Learned estimates of DFT results (not simulated directly)

When NbTc on amorphous Al2O3 is calculated with ML-r²SCAN (remark: a learned potential made the glass; this method failed a lab check), the EWF is 4.0 eV.
We ran ML-HSE06 + SOC on the GaAs<sub>1−x</sub>P<sub>x</sub> (x = 0.5)/Si<sub>1−x</sub>Ge<sub>x</sub> (x = 0.6875) heterojunction, pseudomorphic on InSb(001) (remark: this method failed a lab check) and found that its valence-band edge of GaAs<sub>0.5</sub>P<sub>0.5</sub> above that of Si<sub>0.3125</sub>Ge<sub>0.6875</sub> is -0.3 eV.